Calculated results with some random noise added

Crystal; Symmetry; Case; Method; Remark; Result
4H-SiC; P63mc; single F atom replacing C and the Sc-on-Si substitution side by side; approximate HSE06; -; binding energy (positive if they attract) (F_C(+1) + Sc_Si(-1) → F_C–Sc_Si(0)) 1.86 eV
wurtzite AlN; -; one Mg atom in place of a host Al atom directly beside Mg occupying one Al site; approximate HSE06; -; binding energy of the pair in charge state -1 0.38 eV
monoclinic HfO2; P21/c; Ta_Hf-N_i complex; approximate HSE06; "Ta_Hf–N_i can rearrange into a lower defect; N_i can rearrange into a lower defect"; E_B (neutral) 2.87 eV
zinc-blende ZnTe; -; single Cl atom replacing Te immediately neighbouring a vacant Te site; approximate HSE06; v_Te can rearrange into a lower defect; binding energy of the complex formed via Cl_Te(+1) + v_Te(+2) → Cl_Te–v_Te(+3) -0.25 eV
HfZrO4; Pc; complex of a N_O substitution and substitutional N on the O sublattice, an ordered alloy; approximate HSE06; -; binding energy (positive if they attract) (N_O(0) + N_O(+1) → N_O–N_O(+1)) 2.45 eV
zinc-blende CdTe; -; interstitial As atom with charge +1; approximate HSE06; -; rate-limiting migration barrier (in all three dimensions) 0.58 eV
wurtzite GaN; -; Zn substituting for Ga beside In in place of one Ga atom; approximate HSE06; -; 0/-1 thermodynamic level (from VBM) 0.87 eV
BN; P63/mmc; 0 state of the interstitial Ar atom, hexagonal; approximate r2SCAN; -; migration energy (within the (0 0 1) plane) 0.17 eV
quartz (SiO2); P3221; V_O-V_O complex; approximate HSE06; v_O–v_O(+2) may not be converged; reaction energy gain for v_O(0) + v_O(+2) → v_O–v_O(+2) 0.78 eV
monoclinic ZrO2; P21/c; yttrium on the zirconium site; approximate HSE06; the host may rearrange around Y_Zr(+1); E_C − ε(+1/0) 5.14 eV
WS2; P63/mmc; As in interstitial configuration in charge state -1, bulk 2H; approximate r2SCAN; In r2SCAN a form with the displaced host atom further from the guest, or the host further rearranged, lies up to 0.3 eV below the lowest compact form; migration enthalpy (within the (0 0 1) plane) 1.11 eV
corundum (Al2O3); -; missing oxygen atom beside a carbon atom occupying an oxygen site; approximate HSE06; "the host may rearrange around C_O–v_O(-3); a lower state of C_O–v_O(-3) may be missing"; charge-conserving binding energy for C_O(-2) + v_O(-1) → C_O–v_O(-3) 0.52 eV
zinc-blende GaAs; F-43m; single B atom replacing Ga immediately neighbouring the Be_Ga substitutional defect; approximate HSE06; -; binding energy (positive if they attract) (between neutral defects) 0.25 eV
SiGe, ordered as zinc blende (the real alloy is random); -; V_Ge-O_i complex; approximate HSE06; "the host may rearrange around v_Ge–O_i(-1); v_Ge–O_i(-2) can rearrange into a lower defect; the host may rearrange around v_Ge–O_i(-2); v_Ge–O_i can rearrange into a lower defect"; -1/-2 thermodynamic level (from VBM) 0.59 eV
InGaZnO4; P2/m; W on the In sublattice directly beside one Sn atom in place of a host In atom, an ordered alloy; approximate HSE06; Sn_In–W_In(+4) may not be converged; transition level above valence band (+4/+3) 2.19 eV
rhombohedral perovskite LaAlO3; -; Ca on La's site next to Ca on La's site; approximate HSE06; -; binding energy for Ca_La(-1) + Ca_La(-1) → Ca_La–Ca_La(-2) -0.39 eV